Machine-learning estimates, not calculations

Q: What does ML-r2SCAN+rVV10 give for Mo5Si3 (100) on a tetragonal MoO2 (001) substrate?
A: The work of separation W_sep is 2.9 J/m².

Task: estimate the ML-r2SCAN+rVV10 result for SrTiN2 (001) on a SiGe (110) substrate.
Answer: work of separation W_sep 0.8 J/m²

Q: What does ML-r2SCAN+rVV10 give for LuMg (100) on a CsCl (100) substrate (remark: this method failed a lab check: work of separation)?
A: The work of separation W_sep is 0.6 J/m².

Task: estimate the ML-r2SCAN+rVV10 result for NbB2 (0001) on a PrBr3 (10-10) substrate (remark: this method failed a lab check: work of separation).
Answer: work of separation W_sep 0.9 J/m²

Task: estimate the ML-r2SCAN+rVV10 result for Fm-3m LaH2(111) on I-42d CdGeAs2(110) (remark: this method failed a lab check: work of separation).
Answer: work of separation W_sep 1.7 J/m²

Q: What does ML-r2SCAN+rVV10 give for MoP (10-10) on a LiC (011) substrate (remark: this method failed a lab check: work of separation)?
A: The work of separation W_sep is 0.8 J/m².

Q: What does ML-r2SCAN+rVV10 give for Ca2Ge (001) on a ferroelectric orthorhombic HfO2 (100) substrate?
A: The work of separation W_sep is 1.2 J/m².

Q: What does ML-r2SCAN+rVV10 give for a film of Cu (111) on B-terminated ScB2 (11−21) (remark: this method has passed no lab check, and failed one on pairs that react)?
A: The work of separation W_sep is 3.7 J/m².

Task: estimate the ML-r2SCAN+rVV10 result for Ba2TiO4 (001) on a Pr2O2S (01-11) substrate.
Answer: work of separation W_sep 0.8 J/m²

Q: What does ML-r2SCAN+rVV10 give for cubic C (110) on a SiO2 (110) (I-42d) substrate?
A: The work of separation W_sep is 2.2 J/m².

Task: estimate the ML-r2SCAN+rVV10 result for TaB (001) on a trigonal La2O3 (01-11) substrate (remark: this method failed a lab check: work of separation).
Answer: work of separation W_sep 1.9 J/m²

Q: What does ML-r2SCAN+rVV10 give for Co2MnSi (111) on an YOF (0001) substrate (remark: this method failed a lab check: work of separation)?
A: The work of separation W_sep is 1 J/m².

Task: estimate the ML-r2SCAN+rVV10 result for V3Ge (111) on a Sc5Ge3 (0001) substrate.
Answer: work of separation W_sep 2.9 J/m²

Q: What does ML-r2SCAN+rVV10 give for TiN(001) on In2O3(01−12) (corundum structure) (remark: this method failed a lab check: a work of adhesion's change between two substrates)?
A: The work of separation W_sep is 2.2 J/m².

Q: What does ML-r2SCAN+rVV10 give for W2B (101) on a Ni2Si (101) substrate?
A: The work of separation W_sep is 5.1 J/m².

Task: estimate the ML-r2SCAN+rVV10 result for P63/mmc Os(0001) on P-3m1 Nd2O3(0001) (remark: this method failed a lab check: work of separation).
Answer: work of separation W_sep 1.6 J/m²

Q: What does ML-r2SCAN+rVV10 give for a film of Ca (001) on HfSiO4 (101) (remark: this method failed a lab check: a work of adhesion's change between two substrates)?
A: The work of separation W_sep is 1.6 J/m².

Q: What does ML-r2SCAN+rVV10 give for HfW2 (111) on a Mo (100) substrate?
A: The work of separation W_sep is 5.4 J/m².

Q: What does ML-r2SCAN+rVV10 give for Y6WO12 (10-11) on a CuAlS2 (110) substrate?
A: The work of separation W_sep is 1.5 J/m².

Task: estimate the ML-r2SCAN+rVV10 result for AlNbO4 (110) on a rhombohedral LaAlO3 (11-20) substrate.
Answer: work of separation W_sep 1.9 J/m²

Q: What does ML-r2SCAN+rVV10 give for Ti3SiC2 (0001) on a LaPt2 (110) substrate?
A: The work of separation W_sep is 3.9 J/m².

Task: estimate the ML-r2SCAN+rVV10 result for a film of Cu (001) on HfN (001) (remark: this method has passed no lab check, and failed one on pairs that react).
Answer: work of separation W_sep 2.7 J/m²

Task: estimate the ML-r2SCAN+rVV10 result for BaF2 (110) on a NaMgF3 (001) substrate.
Answer: work of separation W_sep 0.5 J/m²

Q: What does ML-r2SCAN+rVV10 give for HoS (100) on a RbTbSe2 (10-14) substrate (remark: this method failed a lab check: work of separation)?
A: The work of separation W_sep is 0.7 J/m².

Q: What does ML-r2SCAN+rVV10 give for Mo3Si (100) on a LaSe (100) substrate?
A: The work of separation W_sep is 2 J/m².

Task: estimate the ML-r2SCAN+rVV10 result for Ag (100) on a SnO2 (101) substrate (remark: this method failed a lab check: work of separation).
Answer: work of separation W_sep 1.3 J/m²

Q: What does ML-r2SCAN+rVV10 give for Hf (10-10) on a BaMoO3 (100) substrate?
A: The work of separation W_sep is 3.5 J/m².

Q: What does ML-r2SCAN+rVV10 give for V2C (110) on a NaH (100) substrate (remark: this method failed a lab check: work of separation)?
A: The work of separation W_sep is 1.1 J/m².

Q: What does ML-r2SCAN+rVV10 give for a film of Ni (001) on MoC (10−10) (remark: this method has passed no lab check, and failed one on pairs that react)?
A: The work of separation W_sep is 4.9 J/m².

Q: What does ML-r2SCAN+rVV10 give for Ca2Sn (100) on a Nd2O2Se (0001) substrate?
A: The work of separation W_sep is 0.9 J/m².

Q: What does ML-r2SCAN+rVV10 give for VNi3 (001) on a KNbO3 (100) substrate (remark: this method failed a lab check: work of separation)?
A: The work of separation W_sep is 0.7 J/m².

Q: What does ML-r2SCAN+rVV10 give for Tc (0001) on a KLaTe2 (01-12) substrate (remark: this method failed a lab check: work of separation)?
A: The work of separation W_sep is 1.6 J/m².